Machine-learning estimates, not calculations

Calculations on a nearest-neighbor pair of a S atom occupying a Si site and an As_C substitution in 4H-SiC (space group P63mc) with surrogate HSE06 yield a pair binding energy at total charge +2 of -0.02 eV.

Calculations on Fe on Al's site next to a vacancy of O in α-Al2O3 with surrogate HSE06 (remark: shallow levels aren't counted) yield a transition level above valence band (-2/-3) of 7.82 eV.